B₂Ni₃O₆ (#186), at a temperature of 300 K
functional: ML-r2SCAN+U
median τ of heat-carrying phonons: 11.9 ps

O₆PdSm₂Zn (#146), at a temperature of 300 K
functional: ML-DFT-r2SCAN
median τ of heat-carrying phonons: 7.5 ps